Machine-learning estimates, not calculations

With estimated r²SCAN, we obtain for Fe migration by the vacancy mechanism in TiO2 [P42/mnm] (rutile, on Ti's site, paired with a vacancy of Ti, charge 0) a migration barrier of 1.86 eV. Calculations on Ni migration by the interstitial mechanism in InP [F-43m] (zinc-blende, charge +1) with ML-r²SCAN yield a migration barrier of 0.51 eV. With ML-predicted r²SCAN, we obtain for Cu migration by the interstitial mechanism in HfO2 [Pca21] (polar orthorhombic, charge 0) a migration barrier of 1.21 eV. Calculations on V_C-mediated Ge_C diffusion in rock-salt TiC with ML-estimated r²SCAN yield a migration barrier of 4.9 eV.